ML-DFT-r2SCAN predicts that TiMnCo4Ge2 (space group I41/amd, No. 141) has a G-modulus of 106 GPa.

ML-DFT-PBEsol predicts that Ba21Zn13Ga21Cu5Ru (space group Immm, No. 71) has an E_form of -0.3 eV per atom.

ML-DFT-r2SCAN predicts that the a-SiO2/a-HfO2 interface with Sr–Ge oxide interlayer (cation ratio 75:25) (remark: a learned potential made the glass; this method failed a lab check; the HfO2 is largely crystalline) has a ΔVth of -0.92 V.

ML-r2SCAN+rVV10 gives a film of CuPd(110) on SnO(001) (remark: this method failed a lab check) an interfacial work of separation of 1.8 J m⁻².

ML-DFT-r2SCAN predicts that the a-SiO2/a-HfO2 interface with Ba–Rb oxide interlayer (cation ratio 50:50) (remark: a learned potential made the glass; this method failed a lab check; the HfO2 is largely crystalline) has a ΔVth of -1.80 V.

ML-DFT-r2SCAN gives trititanium aluminide (111) (space group Pm-3m, No. 221) a WF of 4.4 eV.

ML-r2SCAN with HSE06 band edges predicts that ZrB12 on β-Ga2O3(100) (remark: this method failed a lab check) has an n-SBH of 0.1 eV.

ML-r2SCAN+D3 predicts that Ge0.18Si0.24Te0.22S0.36 glass (remark: a learned potential made the glass) has an estimated gap without tail states of 1.7 eV.

ML-DFT-r2SCAN gives SmAgUO5 (space group R-3m, No. 166) an electron effective mass of 15 m₀.

ML-r2SCAN+rVV10 with HSE06 band edges predicts that a Eu vacancy (V_Eu) in Eu6TeO12 (space group C2, No. 5) (defect formation energy minimized over growth conditions) (remark: further charges may be stable) has a defect formation energy E^f for a mid-gap Fermi level of 3.3 eV.

ML-DFT-r2SCAN gives Mn2RuGe (space group F-43m, No. 216) a bulk modulus B of 145 GPa.

ML-r2SCAN+rVV10 with HSE06 band edges predicts that In(001) deposited on Ar(111) (remark: this method failed a lab check) has an n-SBH of 3.3 eV.

ML-DFT-r2SCAN gives ordered In0.5Ga0.5AlO3 (space group Cm, No. 8) an E_form of -2.6 eV per atom.

ML-r2SCAN+rVV10 with HSE06 band edges gives a film of Rh(111) on 4H-structured SiC(11−20) an n-SBH of 1.8 eV.

ML-DFT-r2SCAN predicts that Sr4PdCu3 (space group P-6m2, No. 187) has a bulk modulus B of 29 GPa.

ML-DFT-HSE06 predicts that the H interstitial (H_i) in ScVWO7 (space group P1, No. 1) (remark: further charges may be stable) has a (1+/0) thermodynamic transition level above the valence band edge of 2.8 eV.